Rough figures, taken from calculations and perturbed at random

Q: What does approximate hybrid DFT (HSE06) give for Te on Si's site next to a vacancy of Si in diamond cubic Si (space group Fd-3m)?
A: The binding energy of the complex (positive means attraction) for EF at midgap is 2.58 eV.

Q: What does approximate hybrid DFT (HSE06) give for Si on Zr's site next to Ti on Zr's site in monoclinic ZrO2 (space group P21/c)?
A: The binding energy of the complex (positive means attraction) for Si(Zr)^{•} + Ti(Zr)^{×} → (Si(Zr)–Ti(Zr))^{•} is 0.67 eV.

Q: What does approximate hybrid DFT (HSE06) give for the gallium-potassium pair (Ga(Si)–K(i)) in alpha-quartz SiO2 (space group P3221)?
A: The binding energy of the complex (positive means attraction) for neutral defects is 7.21 eV.

Q: What does approximate hybrid DFT (HSE06) give for the sulfur-zinc pair (S(O)–Zn(Ga)) in β-Ga2O3 (remark: S_O–Zn_Ga(+5) can rearrange into a lower defect; S_O–Zn_Ga(+5) has rearranged away from the named sites; S_O–Zn_Ga(+5) may not be converged; the host may rearrange around S_O–Zn_Ga(+5); S_O(+4) may not be converged; the host may rearrange around S_O(+4))?
A: The binding energy of the complex (positive means attraction) for S(O)^{••••} + Zn(Ga)^{•} → (S(O)–Zn(Ga))^{•••••} is 3.42 eV.